Estimates for ideal, clean interfaces

BaSiN2(010) on a NaTmS2(10-14) substrate by ML-r2SCAN+rVV10 → work of interfacial separation 0.52 J/m2
palladium silicide (0001) on a tantalum nitride (10-11) (P-6m2) substrate by ML-r2SCAN+rVV10 → work of interfacial separation 3.83 J/m2